Estimated by a model fitted to DFT

The Si_O-Zr_In complex in c-indium sesquioxide was studied in surrogate DFT-HSE06, where its binding energy (positive if they attract) (between neutral defects) equals 0.62 eV.
Within ML-DFT-HSE06, Ba on B's site next to Y on B's site in BN (space group F-43m) is found to have a binding energy (positive if they attract) (Ba_B(0) + Y_B(0) → Ba_B–Y_B(0)) of 0.95 eV.
The C_Si-Pd_Si complex in silicon (Si) was studied in estimated DFT-HSE06, where its binding energy (positive if they attract) (between neutral defects) equals 0.62 eV.
Within ML-predicted DFT-HSE06, the Ca_Sn-Ga_Sn complex in cassiterite (stannic oxide) is found to have a binding energy (positive if they attract) (Ca_Sn(0) + Ga_Sn(0) → Ca_Sn–Ga_Sn(0)) of 1.13 eV.
A vacancy of O next to interstitial K in rutile GeO2 (space group P42/mnm) was studied in ML-estimated DFT-HSE06, where its binding energy (positive if they attract) (v_O(+2) + K_i(+1) → v_O–K_i(+3)) equals -0.43 eV.
Within ML-DFT-HSE06, the B_Si-C_N complex in beta-silicon nitride is found to have a binding energy (positive if they attract) (between neutral defects) of 1.9 eV.
The In_Al-Si_Al complex in aluminum nitride (AlN) was studied in ML-estimated DFT-HSE06, where its binding energy (positive if they attract) (In_Al(0) + Si_Al(+1) → In_Al–Si_Al(+1)) equals 0.07 eV.
The N_C-O_i complex in carbon (C) (space group Fd-3m, No. 227) was studied in ML-DFT-HSE06, where its binding energy (positive if they attract) (between neutral defects) equals 2.02 eV.
Within ML-DFT-HSE06, the F_O-Ni_i complex in α-aluminium oxide is found to have a binding energy (positive if they attract) (F_O(+1) + Ni_i(+2) → F_O–Ni_i(+3)) of -0.82 eV.
Within ML-estimated DFT-HSE06, the Cl_i-N_i complex in zinc(II) oxide (ZnO) is found to have a binding energy (positive if they attract) (Cl_i(+1) + N_i(0) → Cl_i–N_i(+1)) of 0.55 eV.
Within ML-DFT-HSE06, Zn on In's site next to interstitial P in zinc-blende InP (space group F-43m) is found to have a binding energy (positive if they attract) (between neutral defects) of 1.88 eV.
Within estimated DFT-HSE06, the O_Ga-Mn_i complex in β-gallia is found to have a binding energy (positive if they attract) (O_Ga(-1) + Mn_i(0) → O_Ga–Mn_i(-1)) of 3.31 eV.